Estimated by a model fitted to DFT

- B-terminated TiB₂(0001) (aluminium diboride type) covered by CuZn(110): estimated r2SCAN+rVV10 (remark: this method has passed no lab check, and failed one on pairs that react) reversible work per unit area to separate the interface into two free surfaces 3.7 J/m²
- Y₅Si₃(0001) (P6₃/mcm) covered by PtGe₂(110) (Pnnm): estimated r2SCAN+rVV10 work per unit area to separate the interface into two free surfaces 2.8 J/m²
- Im-3m Na(110) on P-3m1 Nd2O2Se(0001): estimated r2SCAN+rVV10 (remark: this method failed a lab check: work of separation) work per unit area to separate the interface into two free surfaces 0.5 J/m²
- CuAl₂(101) (I4/mcm) covered by NbGe₂(101̄1) (P6₂22): estimated r2SCAN+rVV10 work per unit area to separate the interface into two free surfaces 2.6 J/m²
- Pm-3n Nb3Au(111) on Pnma TiSi(001): estimated r2SCAN+rVV10 work per unit area to separate the interface into two free surfaces 3.9 J/m²
- LaAlO₃(112̄0) (rhombohedral perovskite type) covered by Li(110): estimated r2SCAN+rVV10 (remark: this method failed a lab check: a work of adhesion's change between two substrates) reversible work per unit area to separate the interface into two free surfaces 1.3 J/m²
- RbErS₂(0001) (R3̄m) covered by Nd₂O₃(0001) (P3̄m1): estimated r2SCAN+rVV10 work per unit area to separate the interface into two free surfaces 0.2 J/m²
- ZrAl₃(001) (I4/mmm) covered by SrNb₄O₆(001) (P4/mmm): estimated r2SCAN+rVV10 work per unit area to separate the interface into two free surfaces 1.9 J/m²